ML estimates for real and hypothetical materials.

Calculations on the (01-3) surface of Mg3Pd5Ti3O19 (space group P-1) with ML-DFT-r2SCAN yield an adsorption energy of Cl by r2SCAN of -0.4 eV.